At the ML-r²SCAN+rVV10 level, amorphous Al₂O₃-ZrO₂-B₂O₃-P₂O₅ (molar ratio 35.2:36.1:16.4:12.3) (remark: a learned potential made the glass) shows a formation energy of -3.06 eV/atom. According to ML-r2SCAN, TiZnCrFe₂Se₆ [No. 12] has a bulk modulus of 67 GPa. At the ML-r2SCAN level, La4Cr7In4FeSi4 [P31m] shows a shear modulus of 43.7 GPa. At the ML-r²SCAN+rVV10 level, V₂GaC(0001) (P6₃/mmc)/Sr₂SnS₄(010) (Ama2), fit 3 (remark: this method failed a lab check) shows a work of separation of 2.42 J/m². At the ML-r²SCAN+rVV10 level, the (310) surface of Au2TlBi2 [C2/m] shows a work function of 4.09 eV. At the ML model of a dielectric-dependent hybrid with spin–orbit coupling level, the junction between PbZrO₃ and BaSn₀.₅Zr₀.₅O₃ on LaScO₃(001) (remark: this method failed a lab check) shows an electron barrier from the first layer into the second of 1.97 eV. At the ML-r²SCAN+rVV10 level, amorphous Zn58Ge33W9 oxide (remark: a learned potential made the glass) shows a Young's modulus of 76 GPa. At the ML-r²SCAN+rVV10 level, the (0001) face of Sr₃As₄O₁₂Br₂ [No. 147] shows an ionization potential of 8.02 eV. According to ML-r2SCAN, Mn₃B₂SbPd₂ [No. 12] has a mean linear thermal expansion at 300 K of 14.8 ppm/K. At the ML-r²SCANh level, RaW₃O₁₀ [No. 14] shows an electronic permittivity of 4.14. At the ML-HSE06 with spin–orbit coupling level, the junction between AlSb₀.₉₃₇₅As₀.₀₆₂₅ and In₀.₀₆₂₅Al₀.₂₅Ga₀.₆₈₇₅Sb on InP(001) (remark: this method failed a lab check) shows a hole barrier from the first layer into the second of -0.42 eV. At the ML-r2SCAN level, amorphous Co₅₇B₃₈Al₅ (remark: a learned potential made the glass) shows a formation energy of -0.07 eV/atom.